# Approximate values from a learned model for known or invented materials

Ir2CuTe4 in Fd-3m, #227
functional: ML-r²SCAN
elastic shear modulus: 29.6 GPa

AlBO3 in Cc
functional: ML-r²SCAN
elastic shear modulus: 84 GPa

Mn2ScGeC in Cmcm, #63
functional: ML-r²SCAN
elastic shear modulus: 67 GPa

SnHf3C in Cmcm, #63
functional: ML-r2SCAN+rVV10
elastic shear modulus: 90 GPa

MnCo2N3 in Imm2, #44
functional: ML-r²SCAN
elastic shear modulus: 55 GPa

Ru3As2 in R3m, #160
functional: ML-r2SCAN+rVV10
elastic shear modulus: 79 GPa

Pt5SnAg5GaSc in P-4m2, #115
functional: ML-r²SCAN
elastic shear modulus: 40.6 GPa

ScMgTi in P4/nmm
functional: ML-r²SCAN
elastic shear modulus: 35.1 GPa